Estimates for ideal, clean interfaces

Within ML-predicted r2SCAN+rVV10, F-43m CuI(110) on I222 Ag2BaSnS4(001) is found to have an ideal work of separation of 0.31 J/m^2. the β-W(100)/tetragonal NbAs(001) interface was studied in ML-predicted r2SCAN+rVV10, where its ideal work of separation equals 6.23 J/m^2. the hexagonal TaB2(10-11)/MAX-phase V2GaC(10-10) interface was studied in ML-predicted r2SCAN+rVV10, where its ideal work of separation equals 1.78 J/m^2. the tetragonal PbTiO3(100)/zinc-blende BeTe(100) interface was studied in ML-predicted r2SCAN+rVV10, where its ideal work of separation equals 2.01 J/m^2. F-43m InAs(111)A on R-3c Ga2O3(0001) was studied in ML-predicted r2SCAN+rVV10, where its ideal work of separation equals 0.57 J/m^2. the antifluorite Rh2P(110)/rhombohedral KNdTe2(10-14) interface was studied in ML-predicted r2SCAN+rVV10 (remark: this method failed a lab check: work of separation), where its ideal work of separation equals 1.2 J/m^2. Pm-3n Nb3Sn(100) on F-43m ZnS(100) was studied in ML-predicted r2SCAN+rVV10 (remark: this method failed a lab check: work of separation), where its ideal work of separation equals 2.5 J/m^2. Within ML-predicted r2SCAN+rVV10, I4/mmm Pt2Si(101) on Fm-3m Rb2O(111) (remark: this method failed a lab check: work of separation) is found to have an ideal work of separation of 0.74 J/m^2. Pm-3m YMg(110) on Fm-3m Al(111) was studied in ML-predicted r2SCAN+rVV10, where its ideal work of separation equals 2.18 J/m^2. Within ML-predicted r2SCAN+rVV10, P42/mnm TaO2(100) on Fm-3m Pt(111) is found to have an ideal work of separation of 2.37 J/m^2. the hexagonal Mn5Ge3(10-10)/orthorhombic antiperovskite Ba3GeO(010) interface was studied in ML-predicted r2SCAN+rVV10 (remark: this method failed a lab check: work of separation), where its ideal work of separation equals 1.17 J/m^2. the β′-NbRu(111)/cubic InP(110) interface was studied in ML-predicted r2SCAN+rVV10 (remark: this method failed a lab check: work of separation), where its ideal work of separation equals 2.85 J/m^2.